Estimated by a model fitted to DFT

Task: estimate the ML-estimated HSE06 result for the S-on-O substitution adjacent to the Sr-on-Al substitution in θ-Al2O3.
Answer: energy released by the reaction S_O(0) + Sr_Al(-1) → S_O–Sr_Al(-1) 0.22 eV

Task: estimate the ML-predicted HSE06 result for Ca_i with charge +2 in Y3Al5O12 (Ia-3d) (garnet).
Answer: migration enthalpy 0.83 eV

Q: What does surrogate HSE06 give for the K_C-Mg_Si complex in 4H-SiC (P63mc) (remark: shallow levels aren't counted)?
A: The energy of the -1/-2 transition above the valence band top is 2.43 eV.

Task: estimate the ML-estimated HSE06 result for Mo on Ga's site next to Si on Ga's site in α-GaN.
Answer: neutral complex dissociation energy 0.17 eV